Estimated by a model fitted to DFT

ThTe(110) on a HfSi(110) substrate
functional: estimated r²SCAN+rVV10
separation work: 2.06 J m-2

LaRh(010) on a LiPb(10-11) substrate
functional: estimated r²SCAN+rVV10
separation work: 1.44 J m-2

BaAg2(011) on a LuVO4(100) substrate
functional: estimated r²SCAN+rVV10
remark: this method failed a lab check: work of separation
separation work: 0.89 J m-2

Ti2InN(0001) on a TmTl(110) substrate
functional: estimated r²SCAN+rVV10
separation work: 3.02 J m-2

I41md TaP(101) on Pm-3m MgAu(111)
functional: estimated r²SCAN+rVV10
separation work: 2.21 J m-2

MoP(10-10) on a Fe3Si(100) substrate
functional: estimated r²SCAN+rVV10
separation work: 4.22 J m-2

MoP(10-10) on a Sm(0001) substrate
functional: estimated r²SCAN+rVV10
separation work: 3.45 J m-2

ScB2(10-11) on a Cu(100) substrate
functional: estimated r²SCAN+rVV10
separation work: 3.1 J m-2

Cu2MgSiS4(010) on a BaO(100) substrate
functional: estimated r²SCAN+rVV10
separation work: 0.44 J m-2

BaO2(001) on a BiOF(001) substrate
functional: estimated r²SCAN+rVV10
separation work: 0.82 J m-2

Pnma NiSi(111) on P63/mmc Sr(0001)
functional: estimated r²SCAN+rVV10
separation work: 2.25 J m-2

Pmn21 Cu2ZnSiS4(010) on F-43m CdSe(110)
functional: estimated r²SCAN+rVV10
separation work: 0.58 J m-2

TiAlN2(001) [rock salt (100)] on an Ar(110) substrate
functional: estimated r²SCAN+rVV10
remark: this method failed a lab check: work of separation
separation work: 0.24 J m-2

Zr5Ge3(10-10) on a NdPt2(110) substrate
functional: estimated r²SCAN+rVV10
separation work: 4.06 J m-2

Ni3B(001) on a Si(100) substrate
functional: estimated r²SCAN+rVV10
remark: this method failed a lab check: work of separation
separation work: 4.22 J m-2

VFeSb(110) on a Ba3As2O8(01-12) substrate
functional: estimated r²SCAN+rVV10
separation work: 1.07 J m-2

Pnma Cr3C2(100) on F-43m GaP(110)
functional: estimated r²SCAN+rVV10
remark: this method failed a lab check: work of separation
separation work: 2.77 J m-2

NiSi(011) on an InBi(001) substrate
functional: estimated r²SCAN+rVV10
separation work: 1.03 J m-2

TmOI(001) on a HfGeTe4(010) substrate
functional: estimated r²SCAN+rVV10
separation work: 0.2 J m-2

PrOCl(001) on an InP(100) substrate
functional: estimated r²SCAN+rVV10
separation work: 0.58 J m-2

Ca(001) on Co2Si-structured Ni2Si(101)
functional: estimated r²SCAN+rVV10
remark: this method has passed no lab check, and failed one on pairs that react
ideal work of separation (W_sep): 2.46 J m-2

Mn2Au(001) on a SrMg2Sb2(0001) substrate
functional: estimated r²SCAN+rVV10
remark: this method failed a lab check: work of separation
separation work: 1.58 J m-2

NbIr(100) on a TaRu(101) substrate
functional: estimated r²SCAN+rVV10
separation work: 5.1 J m-2

KMgF3(110) on a Mg2GeO4(110) substrate
functional: estimated r²SCAN+rVV10
separation work: 2.28 J m-2

Ta2C(0001) on a Cu2MgSiSe4(110) substrate
functional: estimated r²SCAN+rVV10
remark: this method failed a lab check: work of separation
separation work: 2.32 J m-2

Nb2C(100) on an Y6WO12(01-12) substrate
functional: estimated r²SCAN+rVV10
remark: this method failed a lab check: work of separation
separation work: 2.68 J m-2

P-6m2 WC(10-11) on Fm-3m LaH2(111)
functional: estimated r²SCAN+rVV10
separation work: 2.51 J m-2

TiRe(110) on an IrAs3(110) substrate
functional: estimated r²SCAN+rVV10
remark: this method failed a lab check: work of separation
separation work: 3.5 J m-2

MgPdF6(01-12) on a SnNb2O6(100) substrate
functional: estimated r²SCAN+rVV10
separation work: 1.63 J m-2

Mo3B2(201) on a cubic CdS(100) substrate
functional: estimated r²SCAN+rVV10
remark: this method failed a lab check: work of separation
separation work: 2.31 J m-2

P-3m1 HfTe2(0001) on Fm-3m Rb2SnCl6(111)
functional: estimated r²SCAN+rVV10
remark: this method failed a lab check: work of separation
separation work: 0.22 J m-2

hexagonal CdS(0001)B on an Ag2BaSnSe4(010) substrate
functional: estimated r²SCAN+rVV10
separation work: 0.45 J m-2